Output of a DFT surrogate for known or invented materials (not first-principles results).

Compound, Symmetry, Method, Predicted energy band gap [eV]
IrNb9Se20, "P-1, no. 2", ML-r2SCAN+rVV10, 0.00
NNpO5, "C2/c, no. 15", ML-r2SCAN, 1.30